* BaGe2S3 (P21/m): ML-DFT-HSE06 predicted band gap E_g 2.1 eV
* Nb4Tl2Te6Pb2Se5 (Cmce): ML-DFT-HSE06 predicted band gap E_g 0.7 eV